Compound, Space group, Case, Method, Remark, Result
ZnSiAs₂, I4₁, -, ML-r2SCANh, -, static dielectric constant κ 12.0
YMn₆Si₆ (yttrium manganese silicide), P6/mmm, "V_Y⁰, Y-rich conditions", ML-DFT (r2SCAN), -, E_form 4.02 eV
IrO₂(110)/1L-MoSe₂, -, -, ML-r2SCAN+rVV10 with HSE06 band edges, this method failed a lab check, n-type Schottky barrier height 1.53 eV
Tb₆Ga₆Ni₂SnHg, Immm, (121)-oriented surface, ML-r2SCAN+rVV10, -, workfunction 3.76 eV
NdSO3I, P4/nmm, -, ML-r2SCAN+rVV10, -, effective hole mass 1.00 m₀
Li-Ag-V-Sn compound Li₅Ag₄V₃Sn₁₂, P222, (010)-oriented surface, ML-DFT (r2SCAN), -, E_surf 0.68 J/m2
BaZr₆CrC₂N₇, R3m, "(Cr_Zr + Zr_Cr) defect complex, charge: 0", ML-DFT (r2SCAN), -, ΔE for site exchange of a nearby atom pair 1.68 eV
Bi(0001)/1L-InSe, -, -, ML-r2SCAN+rVV10, -, unrelaxed work of adhesion 0.25 J/m2